A machine-learned model estimated all of the following values to approximate the stated functional; they are not calculations or measurements. Some random noise has been added.

Entry for a vacancy on the W sublattice and the Bi-on-Se substitution on neighbouring sites in monolayer WSe2: ML-HSE06 pair binding energy (energy of the isolated neutral defects minus that of the neutral pair) = 1.63 eV.
Note on a single Fe interstitial and Ru on the In sublattice on neighbouring sites in bixbyite In2O3: neutral-pair binding energy with ML-HSE06 is 1.22 eV.
This section concerns the first-neighbour pair formed by one C atom in an interstitial position and N at a site normally held by Si in Si (Fd-3m), whose pair stabilization energy (energy saved by combining two neutral defects into a neutral complex) in ML-HSE06 is about 3.19 eV.
System: a dopant-vacancy complex of composition Si2N2V in germanium; functional: ML-HSE06; overall cluster binding energy (all species neutral, positive when more stable than the fully separated parts): 3.6 eV.
The ML-HSE06 data give the neutral-pair binding energy (positive when the pair is more stable than its separate neutral parts) for substitutional Br on the P site and an interstitial Mo atom side by side in zinc-blende GaP as about 0.56 eV.
[ML-r2SCAN+rVV10] The interfacial work of separation (both surfaces relaxed, impurity retained by the one that binds it more strongly) for a layer of Ag(111) on a substrate of YB6(111) (calcium hexaboride structure) with Mn at an areal density of 13.8 nm^-2 sandwiched between them (remark: this method has passed no lab check, and failed one on pairs that react) is 3.0 J/m².
For substitutional Br on the O site immediately neighbouring one Cu atom in place of a host Hf atom in HfSiO4, the defect binding energy (pair and separate parts all uncharged, positive means bound) expected from ML-HSE06 is about 6.7 eV.
For the interfacial work of separation (both surfaces relaxed, impurity retained by the one that binds it more strongly) for Pd(001) deposited over F at a coverage of 0.83 ML on fluorite-type PbF2(111) (remark: this method failed a lab check: a work of adhesion's change between two substrates), the ML-r2SCAN+rVV10 value is about 0.89 J/m2.
The ML-r2SCAN number for the interfacial segregation energy (energy at the preferred interface site, taking the semiconductor interior as zero) of the Zr interstitial at the interface that Ge(001) forms with Pt (remark: an idealized interface) is -3.3 eV.
Here the dopant segregation energy (best interface site relative to the semiconductor interior, negative if the interface is preferred) for an extra Co atom between lattice sites at the interface that SiGe(110) forms with SrSi (relaxed from COD 1538529) (remark: an idealized interface) is given by ML-r2SCAN as -1.5 eV.
The ML-HSE06 pair dissociation energy (energy needed to split the neutral pair into isolated neutral defects) for a complex of the Al_Si substitutional defect and a single Re atom replacing Si at nearest-neighbour separation in SiGe, ordered as zinc blende (the real alloy is random) is 0.2 eV.
For the pair stabilization energy (energy saved by combining two neutral defects into a neutral complex) for the nearest-neighbour configuration of an interstitial B atom and Mn on the Si sublattice in SiGe, ordered as zinc blende (the real alloy is random), the ML-HSE06 value is 3.8 eV.
The short answer is that the ML-r2SCAN work of separation (relaxed separated slabs minus the joined interface, per unit area, with the impurity on its preferred side) for Rh(111) on VN(001) (rock salt structure) with H at 3.3 atoms per nm² trapped beneath the film (remark: not checked against measurements) is 1.5 J/m².
In ML-HSE06, the neutral-pair binding energy associated with one Cr atom in an interstitial position in the first coordination shell of the S_O substitutional defect in SrTiO3 (I4/mcm) is 0.7 eV.
We report the ML-HSE06 cluster binding energy (isolated neutral vacancy and dopants minus the neutral cluster) for the dopant-decorated vacancy AlMg3V in germanium as 3.7 eV.
